A fitted model's guesses for materials that may not exist:

Compound  Symmetry  Case  Functional  Ionization energy [eV]
triclinic C21H13SrNS4  P-1, #2  (100) face, from the bulk band edges  ML-r2SCAN+rVV10  5.12
orthorhombic Mn2SiO4  Fddd, #70  (111) face, from the bulk band edges  ML-r2SCAN+U  4.62
cubic BaYAgS3  Im-3, #204  (100) face, from the bulk band edges  ML-r2SCAN+rVV10  4.65
rhombohedral BaTi4(PO4)6  R3m, #160  (10-11) face, from the bulk band edges  ML-DFT (r2SCAN)  8.28
rhombohedral Sr3Sc(BO3)3  R-3, #148  (0001) face, from the bulk band edges  ML-r2SCAN+U  5.52
HfO2  Pbcn  (010) surface, from the bulk band edges  ML-DFT (r2SCAN)  7.74
orthorhombic K2Mg3SiP4  C222, #21  (010) face, from the bulk band edges  ML-r2SCAN+rVV10  2.41
cubic ZnHfF6  Fm-3m, #225  (100) face, from the bulk band edges  ML-hybrid DFT (HSE06)  11.46
tetragonal Tl5Se2I  I4/mcm, #140  (001) face, from the bulk band edges  ML-hybrid DFT (HSE06)  4.33
Cs2NbF6  P-3m1  (01-11) surface, from the bulk band edges  ML-DFT (r2SCAN)  3.40
Ca2Ag2SiO5  Ama2  (100) surface, from the bulk band edges  ML-DFT (r2SCAN)  4.64
BaCuAs2O7  P-1  (01-1) surface, from the bulk band edges  ML-hybrid DFT (HSE06)  7.97